Surrogate-model predictions for known or invented materials (not simulated directly)

Crystal, Symmetry, Case, Theory, Remark, Result
CuBS2, Pna21, interstitial H, "an ML model of the study of a defect (r2SCAN+rVV10, against HSE06's band edges)", further charges may be stable, "formation energy of the defect with the Fermi level at mid-gap, under growth conditions that favour it 1.69 eV"
BeAg₂SiS₄, I4̄, "Si-site vacancy (V_Si), in the growth that favours it most", ML-r2SCAN with HSE06 band edges, further charges may be stable, energy of defect formation with the Fermi level at the gap centre 2.19 eV
RbLiTeO4, I-4, "interstitial H, in the growth that favours it most", ML-r2SCAN with HSE06 band edges, further charges may be stable, energy of defect formation with the Fermi level at the gap centre 0.51 eV
SrBaOTe, P4/nmm, Mn substituting for Sr (Mn_Sr), "an ML model of the study of a defect (r2SCAN, against HSE06's band edges, with one trapped carrier's self-interaction removed)", further charges may be stable, "formation energy of the defect with the Fermi level at mid-gap, under growth conditions that favour it 0.97 eV"
Bi2Te2O5(TeO3)2, P21/c, "interstitial H, in the growth that favours it most", ML-r2SCAN with HSE06 band edges, further charges may be stable, energy of defect formation with the Fermi level at the gap centre 0.44 eV
Hg₂MgS₃, Imm2, Cl in an interstitial position (Clᵢ), "an ML model of the study of a defect (r2SCAN+rVV10, against HSE06's band edges)", further charges may be stable, "formation energy of the defect with the Fermi level at mid-gap, under growth conditions that favour it 1.59 eV"
Sc₂YLaO₆, Pmn2₁, "Cl substituting for O (Cl_O), in the growth that favours it most", ML-r2SCAN with HSE06 band edges, further charges may be stable, energy of defect formation with the Fermi level at the gap centre 0.82 eV
Ta₂Mg₄O₉, P2₁/c, "interstitial Mg (Mgᵢ), in the growth that favours it most", ML-r2SCAN with HSE06 band edges, further charges may be stable, energy of defect formation with the Fermi level at the gap centre -0.84 eV
Sn₃Mg₅P₆Te₂, I4̄3m, "Te-on-Mg antisite (Te_Mg), in the growth that favours it most", ML-r2SCAN+rVV10 with HSE06 band edges, further charges may be stable, energy of defect formation with the Fermi level at the gap centre 2.24 eV
ZnMgTeS, R3m, "Cu substituting for Mg (Cu_Mg), in the growth that favours it most", ML-r2SCAN with HSE06 band edges, further charges may be stable, energy of defect formation with the Fermi level at the gap centre -0.24 eV
CdZnTe2, R3m, "interstitial H, in the growth that favours it most", ML-r2SCAN+rVV10 with HSE06 band edges, further charges may be stable, energy of defect formation with the Fermi level at the gap centre 2.01 eV
Cd₂TeF₂, I4/mmm, "Te-site vacancy (V_Te), in the growth that favours it most", ML-r2SCAN with HSE06 band edges, further charges may be stable, energy of defect formation with the Fermi level at the gap centre 0.07 eV
WS2, P63/mmc, "Ti on W's site, in the growth that favours it most", ML-r2SCAN+rVV10 with HSE06 band edges, further charges may be stable, energy of defect formation with the Fermi level at the gap centre 0.43 eV
Al₂Se₃, Cc, "Zn in an interstitial position (Znᵢ), in the growth that favours it most", ML-r2SCAN with HSE06 band edges, further charges may be stable, energy of defect formation with the Fermi level at the gap centre 1.74 eV
MgCaP₂O₇, P1̄, "N substituting for O (N_O), in the growth that favours it most", ML-r2SCAN with HSE06 band edges, further charges may be stable, energy of defect formation with the Fermi level at the gap centre 0.84 eV